Li2CuBi3As6O21 [Fmm2] by ML-r2SCAN+U -> refractive index 2.01
tetragonal molybdenum vanadium germanide MoVGe [I4/mmm] by ML-r2SCAN -> T_Debye 441 K